{"formula": "AlAsS glass (atomic ratio Al:As:S = 6:57:37)", "xc": "ML-HSE06", "remark": "a learned potential made the glass", "estimated band gap (tail states excluded) [eV]": 2.05}
{"formula": "Si29.8Sc4.9Al3O43.6N18.7 glass", "xc": "ML-r²SCAN", "remark": "a learned potential made the glass", "estimated electronic gap counting tail states [eV]": 3.24}
{"formula": "AsTeSe glass (atomic ratio As:Te:Se = 16:70:14)", "xc": "ML-HSE06", "remark": "a learned potential made the glass", "estimated band gap (tail states excluded) [eV]": 1.27}
{"formula": "GeAsSbSe glass (atomic ratio Ge:As:Sb:Se = 19:13:17:51)", "xc": "ML-HSE06", "remark": "a learned potential made the glass", "estimated band gap (tail states excluded) [eV]": 1.88}
{"formula": "amorphous Sr66Sb34 oxynitride with 25% N", "xc": "ML-r²SCAN", "remark": "a learned potential made the glass", "estimated electronic gap counting tail states [eV]": 2.23}
{"formula": "Si29.4Ta6.5O42.3N21.8 glass", "xc": "ML-HSE06", "remark": "a learned potential made the glass", "estimated electronic gap counting tail states [eV]": 3.33}
{"formula": "Ga18.1Y14.4La8.6O52.9N5.9 glass", "xc": "ML-HSE06", "remark": "a learned potential made the glass", "estimated electronic gap counting tail states [eV]": 4.04}
{"formula": "GeAsTeSe glass (atomic ratio Ge:As:Te:Se = 11:15:62:12)", "xc": "ML-HSE06", "remark": "a learned potential made the glass", "estimated band gap (tail states excluded) [eV]": 1.39}
{"formula": "GeAsTe glass (atomic ratio Ge:As:Te = 15:47:38)", "xc": "ML-r²SCAN+D3", "remark": "a learned potential made the glass", "estimated band gap (tail states excluded) [eV]": 1.10}
{"formula": "Si25.7Al10.5O57.5N6.4 glass", "xc": "ML-HSE06", "remark": "a learned potential made the glass", "estimated electronic gap counting tail states [eV]": 5.15}
{"formula": "Si32.2Y4.4O48.2N15.2 glass", "xc": "ML-HSE06", "remark": "a learned potential made the glass", "estimated electronic gap counting tail states [eV]": 4.71}
{"formula": "GaGeSbSe glass (atomic ratio Ga:Ge:Sb:Se = 5:20:10:65)", "xc": "ML-r²SCAN+D3", "remark": "a learned potential made the glass", "estimated band gap (tail states excluded) [eV]": 1.73}
{"formula": "amorphous Si49La36Mg15 oxide", "xc": "ML-r²SCAN", "remark": "a learned potential made the glass", "estimated electronic gap counting tail states [eV]": 4.51}
{"formula": "amorphous Ge14Sb7Te79", "xc": "ML-HSE06", "remark": "a learned potential made the glass", "estimated band gap (tail states excluded) [eV]": 1.19}
{"formula": "AsS glass (atomic ratio As:S = 13:87)", "xc": "ML-HSE06", "remark": "a learned potential made the glass", "estimated band gap (tail states excluded) [eV]": 3.06}
{"formula": "amorphous Si40Sb7Se53", "xc": "ML-r²SCAN+D3", "remark": "a learned potential made the glass", "estimated band gap (tail states excluded) [eV]": 1.89}
{"formula": "amorphous Si47Sr34Ta19 oxide", "xc": "ML-r²SCAN", "remark": "a learned potential made the glass", "estimated electronic gap counting tail states [eV]": 4.12}
{"formula": "GeSiAsSbS glass (atomic ratio Ge:Si:As:Sb:S = 19:36:5:16:24)", "xc": "ML-r²SCAN+D3", "remark": "a learned potential made the glass", "estimated band gap (tail states excluded) [eV]": 1.38}
{"formula": "GaSiSeS glass (atomic ratio Ga:Si:Se:S = 9:57:4:30)", "xc": "ML-HSE06", "remark": "a learned potential made the glass", "estimated band gap (tail states excluded) [eV]": 2.16}
{"formula": "Si26.7Sr6.8Y2.5O64 glass", "xc": "ML-r²SCAN", "remark": "a learned potential made the glass", "estimated electronic gap counting tail states [eV]": 4.48}
{"formula": "Si24.3Y10.6Al3O47.7N14.3 glass", "xc": "ML-HSE06", "remark": "a learned potential made the glass", "estimated electronic gap counting tail states [eV]": 4.70}
{"formula": "amorphous Al52Si40Mg8 oxide", "xc": "ML-HSE06", "remark": "a learned potential made the glass", "estimated electronic gap counting tail states [eV]": 5.51}
{"formula": "AlSbSeS glass (atomic ratio Al:Sb:Se:S = 6:18:71:5)", "xc": "ML-HSE06", "remark": "a learned potential made the glass", "estimated band gap (tail states excluded) [eV]": 1.62}
{"formula": "GeSbTe glass (atomic ratio Ge:Sb:Te = 22:16:62)", "xc": "ML-HSE06", "remark": "a learned potential made the glass", "estimated band gap (tail states excluded) [eV]": 1.20}